Machine-learning estimates, not calculations

formula & functional & remark & ideal work of separation [J/m²] \\
\hline
R$\bar{3}$ CrGeTe$_3$(0001) deposited on R$\bar{3}$m RbDyO$_2$(0001) & ML-r2SCAN+rVV10 & - & 0.29 \\
R-3c LaCuO3(10-14) on P6422 TaSi2(10-10) & ML-r2SCAN+rVV10 & - & 3.75 \\
F$\bar{4}$3m TmNiSb(100) deposited on P4$_2$/mnm TiO$_2$(100) & ML-r2SCAN+rVV10 & - & 1.48 \\
C2/m AlNbO$_4$(001) deposited on Pnma SrV$_2$O$_6$(100) & ML-r2SCAN+rVV10 & - & 0.5 \\
Pm$\bar{3}$m SrMg(111) deposited on Pnma SrCaSi(100) & ML-r2SCAN+rVV10 & this method failed a lab check: work of separation & 1.08 \\
Fd$\bar{3}$m Si(100) deposited on P2$_1$/c LaTaO$_4$(100) & ML-r2SCAN+rVV10 & - & 1.02 \\
Fm$\bar{3}$m LaMg$_3$(111) deposited on Fm$\bar{3}$m Na$_2$S(110) & ML-r2SCAN+rVV10 & this method failed a lab check: work of separation & 0.94 \\
Cmcm TiSi$_2$(010) deposited on Fm$\bar{3}$m KCl(110) & ML-r2SCAN+rVV10 & this method failed a lab check: work of separation & 0.57 \\
W(110) on In2O3(11−20) (corundum structure) & ML-r2SCAN+rVV10 & this method failed a lab check: a work of adhesion's change between two substrates & 3.2 \\
Fm$\bar{3}$m Co$_2$MnSi(111) deposited on P2$_1$/m PbTi$_3$O$_7$(101) & ML-r2SCAN+rVV10 & this method failed a lab check: work of separation & 1.7 \\
Pmmn CuTe(001) deposited on Pm$\bar{3}$m PdCu$_3$(111) & ML-r2SCAN+rVV10 & - & 1.21 \\
P$\bar{4}$2$_1$c Pd$_4$S(001) deposited on Im$\bar{3}$m Na(110) & ML-r2SCAN+rVV10 & - & 1.94 \\
Pnma Cr$_3$C$_2$(100) deposited on Fm$\bar{3}$m PaAs(100) & ML-r2SCAN+rVV10 & - & 3.48 \\
P21/m Ir4Si5(001) on Pnma Ru2Si(100) & ML-r2SCAN+rVV10 & - & 4.85 \\
P2$_1$/m Nb$_2$Se$_3$(10$\bar{1}$) deposited on I4$_1$/a SrWO$_4$(101) & ML-r2SCAN+rVV10 & this method failed a lab check: work of separation & 0.48 \\
Fm-3m Ca(111) on Pm-3m TbMg(111) & ML-r2SCAN+rVV10 & - & 1.28 \\
Cmcm Zr$_3$AlN(001) deposited on P$\bar{3}$m1 MgAl$_2$C$_2$(0001) & ML-r2SCAN+rVV10 & this method failed a lab check: work of separation & 2.3 \\
Im-3m Cr(110) on P-6m2 MoC(11-20) & ML-r2SCAN+rVV10 & - & 4.47 \\
Fm-3m Mg2Ge(110) on F-43m ZnTe(110) & ML-r2SCAN+rVV10 & - & 1.35 \\
I41md NbAs(101) on Fd-3m TiW(111) [bcc (111)] & ML-r2SCAN+rVV10 & - & 3.6 \\
Fm$\bar{3}$m Ag(100) deposited on I4/mmm Ca$_4$Bi$_2$O(001) & ML-r2SCAN+rVV10 & this method failed a lab check: work of separation & 1.02 \\
Au(111) on Ti-ended CaTiO3(010) (orthorhombic perovskite structure) & ML-r2SCAN+rVV10 & this method failed a lab check: a work of adhesion's change between two substrates & 0.81 \\
Ca(111) bonded to RhSi(001) & ML-r2SCAN+rVV10 & this method has passed no lab check, and failed one on pairs that react & 2.57 \\
Pm$\bar{3}$m BaMoO$_3$(100) deposited on Fm$\bar{3}$m NaBr(110) & ML-r2SCAN+rVV10 & this method failed a lab check: work of separation & 0.86 \\
Fm-3m Pd(111) on R-3m BaNiF6(11-20) & ML-r2SCAN+rVV10 & this method failed a lab check: work of separation & 1.12 \\
P6/mmm LaCu$_2$(0001) deposited on R$\bar{3}$m RbPrSe$_2$(0001) & ML-r2SCAN+rVV10 & this method failed a lab check: work of separation & 0.69 \\
R3m MoS$_2$(0001) deposited on R$\bar{3}$m Ca$_2$PI(10$\bar{1}$4) & ML-r2SCAN+rVV10 & - & 0.35 \\
P6/mmm BaAg5(10-10) on Cmce Ga(111) & ML-r2SCAN+rVV10 & - & 1.66 \\
P6/mmm NbAu$_2$(11$\bar{2}$0) deposited on Fm$\bar{3}$m ThP(100) & ML-r2SCAN+rVV10 & - & 2.57 \\
P63/mmc RhTe(10-10) on I-42m Cu2ZnGeSe4(101) & ML-r2SCAN+rVV10 & this method failed a lab check: work of separation & 0.67 \\
R$\bar{3}$m As(0001) deposited on Fddd Sc$_2$Se$_3$(001) & ML-r2SCAN+rVV10 & this method failed a lab check: work of separation & 0.38 \\
Pm-3m Ti3AlC(100) on P6/mmm YCu5(0001) & ML-r2SCAN+rVV10 & - & 3.12 \\